crystal, theory, remark, result
a-Ge30Se25Sn11Te34, ML-r2SCAN+rVV10, a learned potential made the glass, Young's modulus (Y) 24 GPa
"Al0.3125Ga0.6875As0.5625P0.4375–In0.25Al0.75P heterointerface, (001) orientation, at the in-plane lattice constant of GaSb", ML-HSE06 + SOC, this method failed a lab check, band offset VBM(Al0.3125Ga0.6875As0.5625P0.4375) − VBM(In0.25Al0.75P) 0.4 eV